These calculated values have been blurred a little, so none is exact.

When the (V<sub>Cu</sub> + V<sub>Cu</sub>) complex in cuprite (red copper oxide) is treated with approximate DFT-r2SCAN, the lowest energy found relative to the nearest pair (charge -2, 4.25 Å apart) is 0.1 eV.
Using approximate DFT-r2SCAN, we find that the segregation energy (from the interior of Si) for Al substituting for Ge or Si at the Si<sub>0.5</sub>Ge<sub>0.5</sub>/Si(001) heterointerface (1.69×10¹⁴ per cm²) (remark: the alloy is an ordered stand-in) is about -0.32 eV.
Approximate DFT-r2SCAN predicts the upper bound on the migration barrier (within the (1 0 0) plane) for Hf migration by the interstitial mechanism in Al2O3 (C2/m, θ-phase, charge +4) (remark: The lowest form distorts the whole of the smaller supercell, so paths through it had only the larger one's lighter search; In r2SCAN a form with the displaced host atom further from the guest, or the host further rearranged, lies up to 0.3 eV below the lowest compact form) to be about 3.18 eV.
Method: approximate DFT-r2SCAN; property: lowest energy found relative to the nearest pair (charge -1, 3.74 Å apart); structure: the (As<sub>N</sub> + Ca<sub>Ga</sub>) complex in α-gallium mononitride (remark: As_N–Ca_Ga can rearrange into a lower defect); value: about -0.76 eV.
System: In0.25Al0.75As0.5625P0.4375/In0.3125Ga0.6875P on GaAs(001); functional: approximate HSE06 with spin–orbit coupling; hole barrier from the first layer into the second: about -0.1 eV.
The unrelaxed work of separation for the a-HfO<sub>2</sub>–IrRh interface (remark: a learned potential made the glass), according to approximate DFT-r2SCAN, is 1.94 J/m².
For migration of the Cu<sub>Nb</sub>–V<sub>Nb</sub> pair in cubic columbium (Im-3m, No. 229, bcc), the vacancy formation energy expected from approximate DFT-r2SCAN is 2.91 eV.
We report the approximate DFT-r2SCAN segregation energy (from the interior of Si) for interstitial Cl at the Ge/Si(001) interface (0.84×10¹⁴ per cm²) (remark: another sort of site lies lower) as about -0.09 eV.
According to approximate DFT-HSE06, the transition level above valence band (+1/-1) for the (Ga<sub>Al</sub> + Hf<sub>Al</sub>) complex in alpha-aluminum(III) oxide equals 6.1 eV.
We report the approximate HSE06 with spin–orbit coupling shift of the electron barrier for Al for Si in the film (site 11, with 7 Ti and 3 Si as neighbours) at a contact of amorphous Ti0.50(Si,Ge)0.50 on Si0.5Ge0.5, wide sample 3 as 0.00 eV.
As for Cr migration by the interstitial mechanism in In2O3 (Ia-3, bixbyite, charge +3, unpaired electrons: 3) (remark: r2SCAN's barrier changed by -0.30 eV from the smaller supercell to the larger, so it may not be converged in the cell's size), the migration barrier (in all three dimensions) with approximate DFT-r2SCAN comes out at 2.6 eV.
